Q: What does ML-r²SCAN give for Dy2Hf2O7 (space group Fd-3m) (remark: 4f levels left out)?
A: The estimated band gap is 3.74 eV.

Task: estimate the ML-r²SCAN result for monoclinic CuAu3Ge (space group P21/m).
Answer: shear modulus 18.1 GPa

Task: estimate the ML-r2SCAN+rVV10 with HSE06 band edges result for Vac(Au) in tetragonal Au2RbAsSe4 (space group I-4) (remark: further charges may be stable).
Answer: transition level above valence band (0/-1) 0.12 eV

Task: estimate the ML-r2SCAN+rVV10 result for glassy Al–Hf–Zr–O (26.8 at.% Al, 6.8 at.% Hf, 4.2 at.% Zr and 62.2 at.% O) (remark: a learned potential made the glass).
Answer: density 4.91 g/cm³

Q: What does ML-r²SCAN give for triclinic BaCaMoRuO6 (space group P-1)?
A: The estimated band gap is 0.14 eV.

Task: estimate the ML-r2SCAN+rVV10 result for monoclinic C17H12FNAu (space group C2).
Answer: mean electron mass 4.3 m_e

Task: estimate the ML-r2SCAN+D4 result for monoclinic NaAgAs2Se4 (space group Pc).
Answer: shear modulus 9.9 GPa

Task: estimate the ML model of a dielectric-dependent hybrid + spin-orbit coupling result for the β-Ga2O3/β-AlGaO3 heterojunction grown on β-Al1.25Ga0.75O3(010) (remark: this method failed a lab check).
Answer: hole barrier from the first layer into the second 0.02 eV

Q: What does ML-r2SCAN+rVV10 give for glassy Si–Al–Y–O–N (28.7 at.% Si, 9.6 at.% Al, 1.6 at.% Y, 31.9 at.% O and 28.2 at.% N) (remark: a learned potential made the glass)?
A: The formation energy is -2.09 eV/atom.

Task: estimate the ML-r2SCAN+rVV10 with HSE06 band edges result for Li(Sr) in tetragonal SrCaSe2 (space group P4/nmm) (remark: further charges may be stable).
Answer: transition level above valence band (0/-1) 0.41 eV

Task: estimate the ML-r2SCAN+rVV10 with HSE06 band edges result for I41/a SrZnF4(001) on I-42d ZnSnAs2(101).
Answer: valence offset (film less substrate) -5.46 eV

Task: estimate the ML-r²SCAN result for the tetragonal HfTaMnFe(111) surface (space group P4mm).
Answer: surface energy 2.86 J/m2

Q: What does ML-HSEsol give for monoclinic Tl5Pb2VBr16 (space group Cm)?
A: The estimated band gap is 1.36 eV.

Q: What does ML-r2SCAN+rVV10 give for orthorhombic KNaSrI4 (space group Imma)?
A: The energy of formation is -1.71 eV/atom.

Task: estimate the ML-r²SCAN result for monoclinic Gd5O4(TeO3)2Br3 (space group C2/m).
Answer: energy of formation -2.75 eV/atom

Task: estimate the ML-r2SCAN+rVV10 with HSE06 band edges result for LaN(100) (Fm-3m) deposited on Sb2Te3(0001) (R-3m).
Answer: valence offset (film less substrate) 0.10 eV

Q: What does ML-RPBE give for the tetragonal NaGe6Zn2(301) surface (space group P42/mnm)?
A: The adsorption energy of OOH by RPBE is 2.81 eV.

Task: estimate the ML-r2SCAN+rVV10 result for Fm-3m Co2MnSi(111) on P-421m BaS3(100) (remark: this method failed a lab check).
Answer: work of separation 2.94 J/m²

Q: What does ML-r²SCAN give for trigonal La4Fe3Cu9 (space group P3121)?
A: The shear modulus is 24.3 GPa.

Task: estimate the ML-r2SCAN, quasi-harmonic to first order result for tetragonal HfRuIr2 (space group P4/mmm).
Answer: mean linear thermal expansion at 300 K by r2SCAN 7.2 10⁻⁶/K

Task: estimate the ML-r2SCAN with hybrid band edges result for the GaN/Hf0.8Ta0.2O2.1 interface (remark: a learned potential made the glass; this method failed a lab check).
Answer: electron barrier 1.71 eV

Q: What does ML-r2SCAN+rVV10 with HSE06 band edges give for F(O) in cubic CeTh7O16 (space group Fm-3m) (remark: further charges may be stable)?
A: The transition level above valence band (+1/0) is 3.02 eV.

Task: estimate the ML-r²SCAN result for monoclinic GeIr5 (space group P21/m).
Answer: estimated band gap 0.00 eV

Q: What does ML-r²SCAN give for tetragonal ScHf2AlC (space group P4/nmm)?
A: The estimated band gap is 0.00 eV.

Task: estimate the ML-r²SCAN result for cubic SrAcLa2 (space group Fm-3m).
Answer: bulk modulus 19.5 GPa

Q: What does ML-DD-RSH-CAM give for O(Se) in monoclinic SiO(SeO3) (space group C2/m) (remark: further charges may be stable)?
A: The transition level above valence band (0/-1) is 3.82 eV.

Q: What does ML-r²SCAN give for tetragonal Sc2HfAlC (space group P4/mmm)?
A: The energy of formation is -0.66 eV/atom.

Task: estimate the ML-r²SCAN result for monoclinic Sc3SbS6 (space group Pm).
Answer: estimated band gap 1.42 eV

Task: estimate the ML-r2SCAN+U result for MnFePoO5 (space group P212121).
Answer: hole mass 6.7 m_e

Task: estimate the ML-HSE06 result for rhombohedral CaNpCl6 (space group R-3).
Answer: estimated band gap 3.48 eV

Q: What does ML-r²SCAN give for glassy Ta–Sc–Si–O (13.7 at.% Ta, 9.8 at.% Sc, 9.2 at.% Si and 67.3 at.% O) (remark: a learned potential made the glass)?
A: The formation energy is -3.13 eV/atom.

Q: What does ML-r²SCAN give for monoclinic CsRb3Br4F4 (space group C2/c)?
A: The hole mass is 6.0 m_e.